ML-r²SCAN predicts that Y4Ni3Hf [Pmm2] has an intraband plasma frequency of 2.76 eV.
ML-r²SCAN gives BaScGa₁₈Ni₂Rh₂ [I4/m, No. 87] an intraband plasma frequency of 3.51 eV.
ML-r²SCAN gives Sr₂Si₇Ni₂Sn₄Pt₄Au₃ [P4/mmm, No. 123] an intraband plasma frequency of 4.40 eV.
ML-r²SCAN gives the Ba-Au-In compound BaAu₂In₂ [I4/mmm, No. 139] an intraband plasma frequency of 5.19 eV.
ML-r²SCAN predicts that CaCoPdSi2 [I-4m2] has an intraband plasma frequency of 3.68 eV.
ML-r²SCAN predicts that the Sc-Mg-Ir compound ScMgIr [P-62m, No. 189] has an intraband plasma frequency of 3.10 eV.
ML-r²SCAN gives ordered Nb₂W₂.₅Mo₀.₅ [P4/mmm, No. 123] an intraband plasma frequency of 7.26 eV.
ML-r²SCAN predicts that Co₂PoRh₄SO₁₆ [Pmmm, No. 47] has an intraband plasma frequency of 1.55 eV.